Machine-learning estimates, not calculations

crystal & space group & case & functional & remark & result \\
\hline
zinc-blende GaAs & - & Sc-on-Ga substitution in the first coordination shell of an interstitial Cr atom & ML-estimated HSE06 & - & binding energy at E_F = the valence band's top 0.24 eV \\
wurtzite ZnO & P63mc & Sn at a site normally held by Zn as a nearest neighbour of the Zr_Zn substitutional defect & surrogate HSE06 & shallow levels aren't counted & energy of the +4/+3 transition above the valence band top 1.59 eV \\
4H-SiC & P63mc & Cl at a Si site next to a Cl interstitial & surrogate HSE06 & shallow levels aren't counted & energy of the +1/0 transition below the conduction band bottom 1.23 eV \\
h-BN & P63/mmc & extra Na atom between lattice sites adjacent to Ti on the B sublattice & ML-HSE06 & - & binding energy at E_F = the valence band's top -0.39 eV \\
α-Al2O3 & - & Zn atom occupying an Al site beside a K_Al substitution & ML-estimated HSE06 & shallow levels aren't counted & ε(+1/0) − E_V 0.76 eV \\
bixbyite In2O3 & Ia-3 & substitutional Re on the In site directly beside the Ca-on-In substitution & ML-estimated HSE06 & - & binding energy with the Fermi level at the host's own trapped hole's level 0.92 eV \\
monoclinic HfO2 & P21/c & Li substituting for Hf immediately neighbouring a single C interstitial & ML-HSE06 & - & binding energy for Li_Hf(-3) + C_i(+4) → Li_Hf–C_i(+1) 5.04 eV \\
wurtzite GaN & - & vanadium interstitial defect adjacent to Ga-site C & estimated HSE06 hybrid DFT & shallow levels aren't counted & (+/2+) level relative to the valence band maximum 2.47 eV \\
diamond (C) & - & extra Ni atom between lattice sites paired with a single Be interstitial at nearest-neighbour distance & estimated HSE06 & - & binding energy of the complex formed via Be_i(+1) + Ni_i(0) → Be_i–Ni_i(+1) 0.84 eV \\
HfZrO4 & Pc & single Ge atom replacing Hf next to Ge occupying one Hf site, an ordered alloy & ML-predicted HSE06 & - & binding energy (positive if they attract) (Fermi level at mid-gap) 0.37 eV \\
zinc-blende InP & - & C on In's site next to Cu on In's site & ML-predicted HSE06 & - & binding energy of the -1 complex 0.71 eV \\
α-Ge & - & P on the Ge site paired with a Pd atom occupying a Ge site & surrogate HSE06 & shallow levels aren't counted & transition level for 0/-1 relative to the VBM 0.41 eV \\
hafnon, HfSiO4 & - & Ni on Si's site next to Y on Hf's site & surrogate HSE06 & shallow levels aren't counted & location of ε(-1/-2) above the valence band edge 2.45 eV \\
monoclinic ZrO2 & - & complex of C at a Zr site and a Ga atom occupying a Zr site & ML-predicted HSE06 & shallow levels aren't counted & thermodynamic charge transition level (0/-1) from the valence band 1.08 eV \\
TiO2 & - & Ta substituting Ti and migrating via a Ti vacancy, q = -3, anatase & ML-estimated HSE06 & - & migration energy 2.81 eV \\
InGaZnO4 & P2/m & As_O-Ca_Zn complex, an ordered alloy & surrogate HSE06 & - & fixed-charge binding energy for As_O(+5) + Ca_Zn(0) → As_O–Ca_Zn(+5) 0.19 eV \\
SnO2 & - & Si atom at an interstitial site carrying total charge +2, rutile & estimated r2SCAN & - & migration barrier 1.23 eV \\
fluorite CeO2 & - & single Zn atom replacing Ce in the first coordination shell of Ag on the Ce sublattice & surrogate HSE06 & - & binding energy of the +2 complex 0.86 eV \\
rock-salt TiN & - & substitutional Se on the Ti sublattice diffusing with a Ti vacancy & surrogate r2SCAN & - & migration barrier 4.03 eV \\
β-Si3N4 & - & P on Si's site next to Y on Si's site & ML-predicted HSE06 & shallow levels aren't counted & +1/0 level, VBM-referenced 0.42 eV \\
zinc-blende AlAs & - & Cd on Al's site next to W on Al's site & ML-HSE06 & - & binding energy, neutral complex from neutral partners 1.87 eV \\
wurtzite AlN & - & complex of sodium substituting for aluminum and a beryllium interstitial & ML-HSE06 & - & neutral binding energy 8.18 eV \\
diamond cubic Si & Fd-3m & single Cu interstitial and an extra Fe atom between lattice sites on neighbouring sites & surrogate HSE06 & shallow levels aren't counted & +2/+1 level relative to the VBM 0.29 eV \\
bulk 2H-MoS2 & - & W_Mo substitutional defect in the first coordination shell of the Co_i defect & surrogate HSE06 & - & stabilization energy of the pair in W_Mo(0) + Co_i(0) → W_Mo–Co_i(0) -0.07 eV \\